Machine-learning estimates, not calculations

ML-estimated r2SCAN+rVV10 run on YZn(110)/HfO2(010) (Pbca) (remark: this method failed a lab check: work of separation) finished: ideal work of separation (W_sep) = 1.9 J m⁻²
ML-estimated r2SCAN+rVV10 run on Mg3Sb2(10-11)/Rh2S3(100) finished: ideal work of separation (W_sep) = 1.1 J m⁻²
ML-estimated r2SCAN+rVV10 run on P-6m2 NbN(10-11) on Fm-3m NiSi2(111) finished: ideal work of separation (W_sep) = 3.1 J m⁻²
ML-estimated r2SCAN+rVV10 run on Ba2ZnAs2(110)/Na2O(111) finished: ideal work of separation (W_sep) = 0.5 J m⁻²
ML-estimated r2SCAN+rVV10 run on MnAl(201)/V3Ge(110) finished: ideal work of separation (W_sep) = 4.6 J m⁻²
ML-estimated r2SCAN+rVV10 run on TiRe(111)/Sm2O2Se(01-11) (remark: this method failed a lab check: work of separation) finished: ideal work of separation (W_sep) = 2.1 J m⁻²
ML-estimated r2SCAN+rVV10 run on AgCuS(010)/BaCu2O2(001) finished: ideal work of separation (W_sep) = 0.8 J m⁻²
ML-estimated r2SCAN+rVV10 run on AgAlSe2(101)/Cu2HgSiTe4(001) finished: ideal work of separation (W_sep) = 0.4 J m⁻²
ML-estimated r2SCAN+rVV10 run on LaMg3(100)/Y3Ge4(001) finished: ideal work of separation (W_sep) = 2.1 J m⁻²
ML-estimated r2SCAN+rVV10 run on Nb4O5(100)/MnPt(110) finished: ideal work of separation (W_sep) = 3 J m⁻²
ML-estimated r2SCAN+rVV10 run on Rh2P(110)/Ta2Se(001) finished: ideal work of separation (W_sep) = 0.9 J m⁻²
ML-estimated r2SCAN+rVV10 run on P-3m1 CaCd2P2(10-11) on R-3m KTbS2(10-14) finished: ideal work of separation (W_sep) = 0.7 J m⁻²
ML-estimated r2SCAN+rVV10 run on LiZn(111)/TaIrTe4(001) finished: ideal work of separation (W_sep) = 0.8 J m⁻²
ML-estimated r2SCAN+rVV10 run on Ni3Se2(10-11)/Cu2O(110) (remark: this method failed a lab check: work of separation) finished: ideal work of separation (W_sep) = 1.4 J m⁻²
ML-estimated r2SCAN+rVV10 run on hexagonal NbN(10-10)/Sn2S3(001) (remark: this method failed a lab check: work of separation) finished: ideal work of separation (W_sep) = 0.4 J m⁻²
ML-estimated r2SCAN+rVV10 run on NbSb2(10-1)/Hf(10-11) finished: ideal work of separation (W_sep) = 2.6 J m⁻²
ML-estimated r2SCAN+rVV10 run on Ga4GeO8(001)/GaSb(110) finished: ideal work of separation (W_sep) = 1 J m⁻²
ML-estimated r2SCAN+rVV10 run on BaTe3(001)/NaInS2(10-14) finished: ideal work of separation (W_sep) = 0.3 J m⁻²
ML-estimated r2SCAN+rVV10 run on CuAl2(110)/NbFeSb(110) (remark: this method failed a lab check: work of separation) finished: ideal work of separation (W_sep) = 2.7 J m⁻²
ML-estimated r2SCAN+rVV10 run on NiGe(001)/RbErS2(0001) (remark: this method failed a lab check: work of separation) finished: ideal work of separation (W_sep) = 0.3 J m⁻²
ML-estimated r2SCAN+rVV10 run on P63/mmc Nb4AlC3(0001) on Pnma NdScO3(100) (remark: this method failed a lab check: work of separation) finished: ideal work of separation (W_sep) = 2.2 J m⁻²
ML-estimated r2SCAN+rVV10 run on SnSe(010) (Cmcm)/cubic PbTiO3(100) finished: ideal work of separation (W_sep) = 0.5 J m⁻²
ML-estimated r2SCAN+rVV10 run on Pbcn Mo2C(111) on Cmcm TlI(001) (remark: this method failed a lab check: work of separation) finished: ideal work of separation (W_sep) = 1.3 J m⁻²
ML-estimated r2SCAN+rVV10 run on Cd(0001)/AuZn(111) finished: ideal work of separation (W_sep) = 1.6 J m⁻²